Properties predicted by machine learning for materials that may not exist

Within ML-r²SCAN, amorphous Pb-B-W (21 at.% B and 18 at.% W, balance Pb) (remark: a learned potential made the glass) is found to have a mass per unit volume of 9.9 g/cm3.
Within ML-r²SCAN, Mo2B on AlAs(110) is found to have an interfacial energy per unit area (γ_int) of 1.8 J m-2.